Predictions of a model fitted to DFT (not calculations)

amorphous Ti0.9Zr0.1O2/Ge insulator-semiconductor interface
functional: ML-r2SCAN with hybrid band edges, after melting in r2SCAN
remark: this method failed a lab check
electron barrier height: 1.13 eV